Estimated by a model fitted to DFT

Task: estimate the surrogate r²SCAN+rVV10 result for tetragonal Zr2Si(101) deposited on tetragonal AgGaS2(101) (remark: this method failed a lab check: work of separation).
Answer: work of separation 2.4 J/m²

Q: What does surrogate r²SCAN+rVV10 give for orthorhombic ScGe(111) deposited on tetragonal Mo2N(001)?
A: The work of separation is 2.7 J/m².

Q: What does surrogate r²SCAN+rVV10 give for cubic Mo(100) deposited on tetragonal HfH2(112)?
A: The work of separation is 4.2 J/m².

Task: estimate the surrogate r²SCAN+rVV10 result for cubic LaMg(110) deposited on orthorhombic MoO3(100) (remark: this method failed a lab check: work of separation).
Answer: work of separation 4.7 J/m²

Task: estimate the surrogate r²SCAN+rVV10 result for cubic KNiF3(100) deposited on cubic KMgF3(100).
Answer: work of separation 1.4 J/m²

Task: estimate the surrogate r²SCAN+rVV10 result for P6/mmm LaZn5(0001) on Pnma YAlO3(110) (remark: this method failed a lab check: work of separation).
Answer: work of separation 1.3 J/m²

Q: What does surrogate r²SCAN+rVV10 give for cubic Cu(111) deposited on orthorhombic HfSi2(010)?
A: The work of separation is 3.2 J/m².

Task: estimate the surrogate r²SCAN+rVV10 result for cubic Pt(100) deposited on cubic CuS2(110).
Answer: work of separation 2.6 J/m²